Estimates, from a fitted model

For each compound: ML-estimated elastic stiffness constant C44 [GPa]; ML-estimated bulk modulus [GPa]
rubidium ruthenium fluoride (Rb2RuF6), 14.5 23.9
La-Al compound LaAl6, 46.9 73
HgB3I10, 4.18 9.6
F12Li2MnTl2, 18.5 32.0
MgFe6O10 (space group Fd-3m), 76 186
RbNaSeO4, 15.8 29.6
indium scandium nitride (In0.7Sc0.3N), 63 142
Er-Hf-V compound Er0.1Hf0.9V2, 26.4 122
Ca-Ba compound Ca0.6Ba0.4, 10.7 13.4
Zn0.185Cu0.555Fe0.18Mg0.08Al2O4, 123 206
rubidium manganese titanium oxide (Rb1.44Mn1.5Ti6.5O16), 49.7 132
Cu-Ga-Mn compound Cu2GaMn, 88 108
Mn2.43Fe0.4465In0.0235Ca0.12Al1.98Si3O12, 96 178
Al1.7Co1.3O4 (space group Fd-3m), 125 213
HoNi2B2Ga, 82 163
AlMo2, 117 208
Co-Pt-Rh compound CoPt0.6Rh2.4, 128 241
Y0.96Tb0.04Co5, 59 127
Ba-Zr compound BaZr4 (space group P63/mmc, #194), 18.7 51
Mn(BiO2)2, 28.3 53
niobium magnesium lead oxide (Nb0.8Mg0.2PbO3), 57 97
V3Si0.03Ge1.97, 93 153
vanadium phosphide (V3P) (space group P42/n, #86), 104 201
Zr5As3, 60 125
Cu0.74Fe0.18Co0.064Ni0.016Al2O4, 117 200
InNi2O2Nb, 53 144
Ca2.99Mg0.01Fe1.98Al0.02Si3O12, 83 156
Ti-V compound Ti0.57V0.43, 40.1 121
Sr(HO)2, 12.0 31.8
cobalt manganese copper oxide (CoMn4Cu3O12), 83 182
cerium iron arsenide (CeFeAs5), 54 92
Zn(NO3)2, 14.7 27.1